Estimates for ideal, clean interfaces

WO3(001) grown on NaF(100) by ML-r2SCAN+rVV10 => work of separation W_sep 0.2 J/m2
Rh(001) on GeO2(101) (rutile structure) by ML-r2SCAN+rVV10 (remark: this method failed a lab check: a work of adhesion's change between two substrates) => work of separation W_sep 2.2 J/m2
Im-3m Na(100) on F-43m NiMnSb(100) by ML-r2SCAN+rVV10 => work of separation W_sep 1.5 J/m2
tetragonal BaTiO3(210) grown on KTbS2(10-14) by ML-r2SCAN+rVV10 => work of separation W_sep 1.3 J/m2
BN(110) (zinc blende structure)–Ir(001) interface by ML-r2SCAN+rVV10 (remark: this method failed its lab check) => work of separation W_sep 2.5 J/m2
KDyS2(0001) grown on InP(111)B by ML-r2SCAN+rVV10 => work of separation W_sep 0.6 J/m2
P6/mmm YCu5(11-21) on I-42d AgAlS2(110) by ML-r2SCAN+rVV10 (remark: this method failed a lab check: work of separation) => work of separation W_sep 1.6 J/m2
Mo3Si(111) grown on TiSi2(010) [Cmcm] by ML-r2SCAN+rVV10 => work of separation W_sep 4.4 J/m2